We used a machine-learned model to estimate what the named method would give for every value below; these are not calculations or measurements. Some random noise has been added.

ML-predicted r2SCAN puts the segregation energy (dopant energy at the best interface site minus that inside the semiconductor) for an extra Cu atom between lattice sites at an interface site in the Ti5Sn3/Si(111) stack (remark: an idealized interface) at -2.2 eV.
The ML-predicted r2SCAN number for the bulk-to-interface segregation energy of the Er3Si5/Si(110) heterointerface hosting an interstitial W atom (remark: an idealized interface) is -2.5 eV.
ML-predicted r2SCAN puts the minimum segregation energy (interface minus semiconductor interior, at the most favourable site) for interstitial Ru located at the Si(111)/W boundary (remark: an idealized interface) at -2.25 eV.
As for one Al atom in an interstitial position at the junction of ScPt3 and Si(111) (remark: an idealized interface), the interface segregation energy (lowest-energy interface site minus semiconductor bulk site) with ML-predicted r2SCAN comes out at -3.61 eV.
Next is Bi occupying one Si site at the interface between amorphous SiO1.22N0.52 and SiGe(001) (remark: an idealized interface; a learned potential made the glass), where ML-predicted r2SCAN puts the segregation energy (negative when the best interface site is more stable than a site inside the semiconductor) at -1.3 eV.
Within ML-predicted r2SCAN, the interface segregation energy (referenced to the dopant inside the semiconductor, negative if the best interface site attracts it) for the Ga/Ge(001) heterointerface hosting Te occupying one Ge site (remark: an idealized interface) comes to -2.3 eV.
Using ML-predicted r2SCAN, we find that the interface segregation energy for the V/SiGe(110) interface with Ga substituting for Si (remark: an idealized interface) is about -0.6 eV.
Entry for an extra vanadium atom between lattice sites at the plane of contact between amorphous ScTaO4 and Si(001) (remark: an idealized interface; a learned potential made the glass): ML-predicted r2SCAN solute segregation energy (energy with the dopant at its preferred interface site less that with it in the semiconductor) = -1.3 eV.
The ML-predicted r2SCAN number for the interfacial segregation energy of an interstitial Hf atom at the interface of Si(110) with an overlayer of Hf (remark: an idealized interface) is -2.8 eV.
For the interface segregation energy (lowest-energy interface site minus semiconductor bulk site) for one Se atom in place of a host Ge atom at the interface of Ge(110) with an overlayer of Sb (remark: an idealized interface), the ML-predicted r2SCAN value is -1.5 eV.
